# Properties predicted by machine learning for known or invented materials

* GaSb(110) on top of CaGa2As2(11-20): ML-r²SCAN+rVV10 (remark: this method failed a lab check) work of separation 0.94 J/m²
* CoSi2(111) on top of NaNO3(0001): ML-r²SCAN+rVV10 (remark: this method failed a lab check) work of separation 0.96 J/m²
* Zr2Ni(101) on top of HfN(100): ML-r²SCAN+rVV10 (remark: this method failed a lab check) work of separation 3.03 J/m²
* P43212 Y2Ge2O7(100) on Fm-3m Ar(111): ML-r²SCAN+rVV10 (remark: this method failed a lab check) work of separation 0.15 J/m²
* Ti6O(0001) on top of TiN(100): ML-r²SCAN+rVV10 (remark: this method failed a lab check) work of separation 3.38 J/m²
* I4/mcm TiSb2(101) on Cmcm CaSO4(001): ML-r²SCAN+rVV10 (remark: this method failed a lab check) work of separation 0.38 J/m²
* cubic SrZrO3(100) on top of AlInAs2(100) [zincblende (110)]: ML-r²SCAN+rVV10 (remark: this method failed a lab check) work of separation 1.18 J/m²
* P63/mmc WB2(10-12) on I-42d CuGaSe2(110): ML-r²SCAN+rVV10 (remark: this method failed a lab check) work of separation 1.52 J/m²
* Pm-3m ScPt3(110) on Fm-3m K2PtCl6(110): ML-r²SCAN+rVV10 (remark: this method failed a lab check) work of separation 1.22 J/m²
* Fm-3m LiBr(110) on Cmcm Hf3AlN(021): ML-r²SCAN+rVV10 (remark: this method failed a lab check) work of separation 1.02 J/m²
* MnIr(110) on top of KHoS2(10-11): ML-r²SCAN+rVV10 (remark: this method failed a lab check) work of separation 1.21 J/m²
* ScPt3(111) on top of InGaO3(0001): ML-r²SCAN+rVV10 (remark: this method failed a lab check) work of separation 1.92 J/m²
* P63/mmc MoTe2(0001) on C2/c Ta2O5(100): ML-r²SCAN+rVV10 (remark: this method failed a lab check) work of separation 0.36 J/m²
* Fm-3m TaN(100) on P4/ncc Sr3SiO5(110): ML-r²SCAN+rVV10 (remark: this method failed a lab check) work of separation 1.16 J/m²
* Sr2NI(10-14) on top of TiB2(0001): ML-r²SCAN+rVV10 (remark: this method failed a lab check) work of separation 1.78 J/m²
* Sm(0001) on top of YZn(100): ML-r²SCAN+rVV10 (remark: this method failed a lab check) work of separation 2.55 J/m²